HfGe2(010)/KBr(100) was studied in ML-r2SCAN+rVV10 (remark: this method failed a lab check), where its work of separation W_sep equals 0.44 J/m².
Within ML-r2SCAN+rVV10, the (001) Cu2MgSiTe4 surface (I-42m) (from the bulk band edges) is found to have an ionisation energy of 4.72 eV.